Neural-network predictions for known or invented materials:

## C5H8MgAsO4 (Imm2)
ML-DFT-HSE06 results
optical dielectric constant: 2.49

## Na3U4O12 (R-3)
ML-DFT-HSE06 results
optical dielectric constant: 4.19

## KPr(SO4)2 (P-1)
ML-r2SCANh results
optical dielectric constant: 2.61

## Ga4Al2Y3La3O18 (Imm2)
ML-DFT-r2SCAN results
optical dielectric constant: 4.08

## Cu2Y2Se3S (Cm)
ML-r2SCAN and r2SCAN+rVV10 results
optical dielectric constant: 8.4

## AgBaNaSiO4 (P213)
ML-DFT-HSE06 results
optical dielectric constant: 3.14

## Sr3Ba2Sb4 (P21/c)
ML-DFT-r2SCAN results
ε∞ (r2SCAN): 10.1

## GaTl2Mg3Te5 (P3112)
ML-DFT-HSE06 results
optical dielectric constant: 7.75

## Rh2Pd2Nb4Ba4O19 (P4/nmm)
ML-DFT-HSE06 results
optical dielectric constant: 6.02

## PtBaGe2O7 (P-6)
ML-DFT-r2SCAN results
optical dielectric constant: 4.07

## BiMnCs (P4/nmm)
ML-r2SCAN and r2SCAN+rVV10 results
optical dielectric constant: 8.5

## BaP7H4F3 (P1)
ML-r2SCAN and r2SCAN+rVV10 results
optical dielectric constant: 4.06

## Sn4CaBa3O12 (Pmmm)
ML-DFT-HSE06 results
optical dielectric constant: 3.98

## BaZrIn3Sb3Se12 (P-1)
ML-DFT-r2SCAN results
ε∞ (r2SCAN): 9.7

## WMoLi2Cs2O8 (P-1)
ML-DFT-HSE06 results
optical dielectric constant: 2.59

## LaCsGeS4 (P21/m)
ML-r2SCAN and r2SCAN+rVV10 results
optical dielectric constant: 4.47

## IrCa7N6 (Ibam)
ML-DFT-r2SCAN results
ε∞ (r2SCAN): 7.52

## Ca2NBr (R-3m)
ML-DFT-HSE06 results
optical dielectric constant: 4.40

## In3LiCs2F12 (R-3m)
ML-DFT-r2SCAN results
optical dielectric constant: 2.19

## AlZn2AgS4 (I-4)
ML-DFT-r2SCAN results
ε∞ (r2SCAN): 5.42

## SnScAuSe3 (Cmcm)
ML-r2SCAN and PBEsol+U results
optical dielectric constant: 16.8

## Mo3Y2O12 (P-421m)
ML-DFT-HSE06 results
optical dielectric constant: 3.10

## CdHgTe2 (Pmn21)
ML-r2SCAN and r2SCAN+rVV10 results
optical dielectric constant: 10.3

## AlGeO2N (Cc)
ML-DFT-r2SCAN results
optical dielectric constant: 3.47